Estimates only: a machine-learned model predicted what each named method would give, and no value below is a calculation or measurement. Some random noise has been added.

[surrogate hybrid DFT (HSE06)] The Eb (> 0 is attractive) for neutral pair from neutral constituents for a complex of Ta on the Zr site and Mn on the Hf site in HfZrO₄ (Pc, ordered mixed crystal) is 3.8 eV.
The entry for the fluorine–lanthanum complex (FP–LaGa) in zincblende gallium(III) phosphide (F-43m, No. 216) records the surrogate hybrid DFT (HSE06) complex binding energy (positive if bound) for neutral defects as 1.8 eV.
Property: binding energy for neutral defects (energy released on pairing); system: Ga on Ge's site next to interstitial Ru in rutile GeO2 (P42/mnm); surrogate hybrid DFT (HSE06) value: 3.48 eV.
The surrogate hybrid DFT (HSE06) functional places the pairing energy (neutral defects, > 0 is attractive) for the (Au_Zn–N_O) defect complex in B4 ZnO at 1.0 eV.
The surrogate hybrid DFT (HSE06) data give the binding energy of the complex (positive if bound) for neutral pair from neutral constituents for a complex of silicon-site phosphorus and a silicon vacancy defect (P<sub>Si</sub>–v<sub>Si</sub>) in zircon (ZrSiO<sub>4</sub>) as 4.9 eV.
Checked the surrogate hybrid DFT (HSE06) binding energy (positive if they attract) (between neutral defects) for interstitial Cr next to interstitial Hf in BN (F-43m) and got 1.64 eV.
